1. Gd2CrCu3Se3O3 (Pc): ML-HSE06 estimated E_gap 1.52 eV
2. Mg4Al3In6Si3C2N13 (P-1): ML-HSE06 estimated E_gap 2.27 eV
3. Li2CdLaSe4 (P2/m): ML-HSE06 estimated E_gap 0.00 eV
4. LiZn2GaS4 (I-42m): ML-HSE06+D3 estimated E_gap 3.78 eV
5. RbK2AgPb4 (Cmcm): ML-HSE06 estimated E_gap 0.36 eV
6. RbIn(HAsO4)2 (P21/c): ML-HSE06 estimated E_gap 5.07 eV
7. F8H8TeSe2 (P-1): ML-HSE06 estimated E_gap 2.54 eV
8. NaBrF6 (C2/m): ML-HSE06 estimated E_gap 5.07 eV
9. AgAlSnS4 (P4322): ML-HSE06 estimated E_gap 1.80 eV
10. PZrTe3 (C2/m): ML-HSE06 estimated E_gap 0.35 eV
11. K4H2S (I41/amd): ML-G0W0 with spin-orbit coupling estimated E_gap 5.35 eV
12. ThAgPO (P4/nmm): ML-HSE06 estimated E_gap 0.41 eV
13. Sn2Br5 (P21/m): ML-HSE06 estimated E_gap 2.01 eV
14. ZnGeF4 (Cm): ML-DD-r2SCANH with spin-orbit coupling estimated E_gap 7.56 eV
15. Li2CdSnS4 (I-42m): ML-HSE06 estimated E_gap 3.06 eV
16. LiSm2RuO6 (P21/c): ML-HSE06 (remark: 4f levels left out) estimated E_gap 2.60 eV